These calculated values have been blurred a little, so none is exact.

Density functional theory with approximate r2SCAN puts the migration barrier within the (0 0 1) plane for aluminum interstitial migration in bulk 2H-WSe2 (q=+1) at about 0.77 eV.
Note that the approximate r2SCAN migration barrier within the (0 0 1) plane for bromine interstitial migration in hexagonal La2O3 (q=-1) is 1.4 eV.
Applied to In on Hf's site next to interstitial H in monoclinic HfO2 (P21/c), approximate HSE06 gives the metastable (0/-) defect level below the bottom of the conduction band as about 0.31 eV.
The solute–vacancy pair binding energy (negative = repulsive) for V_Au-mediated Mg_Au diffusion in Au, according to approximate r2SCAN, is 0.06 eV.
Within the approximate HSE06 approximation, the association energy (positive = bound) for neutral defects for substitutional antimony neighboring substitutional indium (SbGe–InGe) in Ge takes the value about 1.96 eV.
Note that the approximate HSE06 metastable (-/2-) defect level below the bottom of the conduction band for hafnium-site strontium neighboring hafnium-site magnesium (SrHf–MgHf) in monoclinic HfO2 (remark: the host may rearrange around Mg_Hf–Sr_Hf(-2)) is 4.25 eV.
Property: association energy (positive = bound) for Ti_Ga^• + O_i^× ⇌ (Ti_Ga-O_i)^•; system: a native oxygen interstitial neighboring gallium-site titanium (O_i–Ti_Ga) in beta-Ga2O3; approximate PBE0 value: 0.27 eV.
System: In0.75Al0.25As0.8125P0.1875/InP on InP(001); functional: approximate HSE06+SOC; CBM of InP relative to In0.75Al0.25As0.8125P0.1875: 0.03 eV.
According to approximate HSE06, the association energy (positive = bound) for Al_Zr′ + V_O^•• ⇌ (Al_Zr-V_O)^• for Al on Zr's site next to a vacancy of O in HfZrO4 (Pc, an ordered alloy) equals about 1.25 eV.
Going by approximate r2SCAN, the three-dimensional diffusion barrier (upper limit) for V_As-mediated S_As diffusion in ordered zincblende InGaAs2 (q=+2) (remark: The search reached its limit of time before it had tried every likely hop, so a lower path is likelier than usual; The guest and the vacancy have formal charges of one sign, so they may repel, and be kept together only by the definition) should be 2.56 eV.
At the approximate r2SCAN level, the E(impurity in Ge) − E(impurity in Si) for N replacing Ge or Si at the interface between Ge and the Si(001) substrate (1.69×10¹⁴ atoms/cm²) (remark: another sort of site lies lower) is 0.45 eV.
